Surrogate-model predictions

rutile TiO₂ (space group P4₂/mnm), Cl-Zr pair (ClO–ZrTi) by ML-predicted HSE06 => E_bind for Cl(O)³⁺ + Zr(Ti)⁰ -> (Cl(O)–Zr(Ti))³⁺ (energy released on pairing) -0.15 eV
Si₂N₂O (space group Cmc2₁), Re-Be pair (Re(Si)–Beᵢ) by ML-predicted HSE06 => E_bind for Re(Si)³⁻ + Beᵢ⁰ -> (Re(Si)–Beᵢ)³⁻ (energy released on pairing) 2.07 eV
molybdenite (MoS₂) (space group P6₃/mmc), Hf-N pair (HfMo–NS) by ML-HSE06 => E_bind for Hf(Mo)⁻ + N(S)⁻ -> (Hf(Mo)–N(S))²⁻ (energy released on pairing) -0.01 eV
HfZrO₄ (space group Pc), S-O pair (S(O)–Oᵢ), long-range-ordered alloy by ML-estimated HSE06 => E_bind for S(O)⁴⁺ + Oᵢ⁰ -> (S(O)–Oᵢ)⁴⁺ (energy released on pairing) 3 eV